Learned estimates of DFT results (not calculations)

We ran ML-r2SCAN+rVV10 on a Ba3P14(10-1)/RuSb2(110) junction (remark: this method failed a lab check) and found that its interfacial work of separation is 0.57 J/m².